Learned estimates of DFT results for known or invented materials.

Compound, Theory, Remark, Estimated Tauc gap [eV]
amorphous Hf-Ta-La-Y-O (cation ratio Hf:Ta:La:Y = 44:37:12:7), ML-r²SCAN with HSE06's shift, a learned potential made the glass; this method failed a lab check, 5.0
amorphous Si29.2Zr8.2O38.2N24.4, ML-r²SCAN with HSE06's shift, a learned potential made the glass; this method failed a lab check, 3.9